Estimates for ideal, clean interfaces

Formula, Method, Work of separation [J/m²]
P63/mmc Zr(0001) on Pm-3m YAg(111), surrogate r2SCAN+rVV10, 2.48
B2 TbMg(110) grown on orthorhombic Fe₃Al₂Si₄(021), surrogate r2SCAN+rVV10, 2.7